Provenance: each value below was estimated by a machine-learned model emulating the named method, and none was calculated or measured. Some random noise has been added.

Note on the Bi–P complex (BiGe–PGe) in Ge (germanium): binding energy (positive if they attract) (between neutral defects) with estimated HSE06 is 0.4 eV.
Note that the estimated HSE06 E_bind for neutral pair from neutral constituents (isolated defects minus complex) for the Al-O pair (Al_i–O_i) in C-type yttrium oxide is 5.6 eV.
As for an arsenic–bismuth defect pair (As_Ti–Bi_O) in anatase (TiO2), the pairing energy (neutral pair from neutral constituents, energy cost of separating the pair) with estimated HSE06 comes out at 3.2 eV.
According to estimated r2SCAN+rVV10, the work of separation for Pd(111) on ZrO$_2$(111) (baddeleyite structure) with Cl at an areal density of 3.0 nm^-2 where the two meet (remark: this method failed a lab check: a work of adhesion's change between two substrates) equals 0.48 J m-2.
Going by estimated r²SCAN, the interfacial segregation energy (energy at the preferred interface site, taking the semiconductor interior as zero) for the Rh/SiGe(001) interface with substitutional Sb (remark: an idealized interface) should be -0.9 eV.
We report the estimated r2SCAN+rVV10 work of separation (relaxed separated slabs minus the joined interface, per unit area, with the impurity on its preferred side) for TiN(001) on LiTaO$_3$(11$\bar{2}$0) (lithium niobate type) with 0.56 ML of F where the two meet (remark: this method failed a lab check: a work of adhesion's change between two substrates) as 1.0 J m-2.
According to estimated HSE06, the complex binding energy (neutral defects, positive if bound) for Au_i–Ta_i in Si-I equals about 1.0 eV.
What does estimated r²SCAN give for the separation energy per unit area (after relaxation, impurity kept on the side that minimizes the energy) of an overlayer of Pd(111) on PdCoO$_2$(01$\bar{1}$2) (delafossite type) with 1/2 ML of N at the buried interface (remark: not checked against measurements)? 0.3 J m-2.
With exchange and correlation described by estimated HSE06, the E_b (> 0 is attractive) for neutral defects for the zirconium-calcium pair (Zr_Zn–Ca_Zn) in zincblende zinc monosulfide is 0.5 eV.
For Sn(100) bonded to AlF$_3$(11$\bar{2}$0) (rhombohedral trifluoride type) with 7.7 atoms of Cl per square nanometre in between (remark: this method failed a lab check: a work of adhesion's change between two substrates), estimated r2SCAN+rVV10 gives the relaxed work of separation as 0.2 J m-2.
For a system consisting of an extra B atom between lattice sites at the interface that Si(001) forms with ZrCr$_2$ (relaxed from COD 1524738) (remark: an idealized interface), the estimated r²SCAN interface segregation energy (referenced to the dopant inside the semiconductor, negative if the best interface site attracts it) is -3.5 eV.
Result for Be on C's site next to interstitial W in C (Fd-3m), estimated HSE06 level, binding energy (positive if they attract) (between neutral defects): 7.47 eV.
